Compound & Symmetry & Method & Result \\
\hline
Cu4 P1 Pd2 & Cmmm, no. 65 & ML-r2SCAN & optical absorption per unit volume of a small spherical particle in water between 700 and 1350 nm 5.3 μm²/μm³ \\
Mn3 Ta5 & P4/mmm, no. 123 & ML-r2SCAN & D(EF) with spin-orbit interaction 0.38 per eV per atom \\
Sr3Ca9Mg4Ga12Ni4 & Pmmn & ML-r2SCAN & spectral width of the hyperbolic regime 0.00 eV \\
Ba5Bi3O12Cl & P63/m & ML-r2SCAN shifted to the HSE06 gap & 589 nm absorption coefficient due to k-conserving transitions 0 per μm \\
Cu1 La1 & Pnma, no. 62 & ML-r2SCAN & formation enthalpy with spin-orbit coupling -0.2 eV/atom \\
Al1 Li1 P2 S6 & C2, no. 5 & ML-r2SCAN+rVV10 & predicted minimum direct band gap 3.1 eV \\
B36 C1 P9 Sr3 & R3m, no. 160 & ML-r2SCAN, of the electrons alone, at long wavelengths & optical birefringence 0.04 \\
Ag3 In13 La8 Zn16 & P3m1, no. 156 & ML-r2SCAN & lowest plasmon energy ħω_pl 12 eV \\